Estimates, from a fitted model

Columns: ML-estimated band gap [eV]; ML-estimated thermal conductivity λ [W/(m K)]; ML-estimated formation enthalpy [eV/atom]; ML-estimated bulk modulus [GPa]
GaMo2O8Rb (P-3m1, No. 164) is 4.07 2.45 -2.1 28.7
La1.95Y0.05CuO4 (I4/mmm, No. 139) is 1.82 4.39 -3.0 136
Na4.8K1.2CdSe4 is 2.58 1.32 -1.2 25.4
Tb0.02Y0.98O1.4H0.2 is 5.01 3.17 -3.6 137
Mn0.96Mg0.04C5ClO5 is 3.83 3.41 -0.9 24.3
Li2SrGe0.95Si0.05S4 is 3.75 2.18 -1.4 44.0
Ta0.13W0.87S3 is 1.37 3.76 -0.54 21.9
NdZn0.95Mn0.05AsO is 1.59 2.82 -2.0 84
Ag3SbS4 is 1.47 0.487 -0.17 41.0
H4Ni3C4Br4O4 is 2.78 2.88 -0.62 16.2
TlBi2Se4Cl is 0.88 0.464 -0.44 34.3
Cu0.5Li0.5GaO2 is 2.82 5.1 -2.0 145
F2 is 6.13 2.33 -0.22 4.01
Co0.03Ni0.97Re2O8 is 3.10 3.30 -1.6 37.2
MoSe1.87Te0.13 is 1.43 17.6 -0.74 48.4
Rh0.67Te0.1Se1.9 is 0.66 2.91 -0.44 92
Te0.85S0.15 is 0.62 1.25 -0.01 18.9
Ba3Sn1.16Bi1.84Se8 is 1.05 0.419 -1.2 39.2
ordered ZnTe0.5S0.5 is 2.54 5.2 -0.79 67
Rb0.9Cs0.1ScTe2O6 is 3.90 1.28 -2.0 35.5
ordered FeSn0.5Ge0.5O3 is 2.10 4.12 -1.8 139
In0.94Ga0.06AgS2 is 1.96 1.14 -0.54 53
Mg2YInSe5 is 2.29 1.45 -1.4 46.2
ErZn2InTe5 is 1.19 1.00 -0.77 34.3